Surrogate-model predictions

Calculations on the Ni-F pair (Ni_i–F_O) in o-hafnia [Pca21, no. 29] with surrogate HSE06 (remark: shallow levels aren't counted) yield a charge-state transition level (2+/3+) under the CBM of 3.92 eV. With ML-HSE06, we obtain for the Zr-Se pair (Zr_Al–Se_N) in AlN (aluminum nitride) (remark: shallow levels aren't counted) a charge-state transition level (+/2+) referenced to the VBM of 3.56 eV. With ML-HSE06, we obtain for the Sn-Ru pair (Sn_Si–Ru_Si) in Si (silicon) an E_b for (Ru_Si-Sn_Si)^2+ from Ru_Si^2+ + Sn_Si^0 (positive = bound) of 0.19 eV. With estimated HSE06, we obtain for the Mn-Sn pair (Mn_i–Sn_Ga) in GaP (gallium phosphide) an E_b for (Sn_Ga-Mn_i)^0 from Sn_Ga^+ + Mn_i^- (positive = bound) of 0.5 eV. Calculations on Pd diffusing interstitially in zircon-type ZrSiO4 (charge state +2) with ML-estimated r2SCAN yield a migration barrier of 0.74 eV. Calculations on Ga on O's site next to a vacancy of N in Si2N2O [Cmc21] with ML-HSE06 yield an E_b for (Ga_O-V_N)^- from Ga_O^- + V_N^0 (positive = bound) of 2.12 eV. Calculations on the Hf–vacancy pair moving on the Zr sublattice in tetragonal zirconium dioxide (charge state -4) with ML-r2SCAN yield a migration barrier of 3.26 eV. Calculations on the Ge–vacancy pair (V_C–Ge_C) in cubic diamond (carbon) with ML-estimated HSE06 (remark: shallow levels aren't counted) yield a charge-state transition level (0/+) referenced to the VBM of 0.3 eV. Calculations on the N-H pair (N_i–H_i) in corundum (aluminum oxide) with estimated HSE06 yield an E_b for (H_i-N_i)^0 from H_i^+ + N_i^- (positive = bound) of 2.08 eV. Calculations on Ta diffusing interstitially in fluorite-type calcium fluoride (charge state +2) with ML-estimated r2SCAN yield a migration barrier of 2.16 eV. With ML-predicted HSE06, we obtain for Mo on Ga's site next to a vacancy of As in zinc-blende GaAs [F-43m] (remark: shallow levels aren't counted) an acceptor ionization energy (-/0) of 0.88 eV. Calculations on the Ti-Cd pair (Ti_Si–Cd_Si) in 4H-silicon carbide [P63mc, no. 186] with ML-HSE06 (remark: shallow levels aren't counted) yield an acceptor ionization energy (-/0) of 0.61 eV.